| Formula | Space group | Theory | Reflectance at 550 nm [%] |
|---|---|---|---|
| Au2 Hf2 Ni3 | #166 | ML-r2SCAN | 48.7 |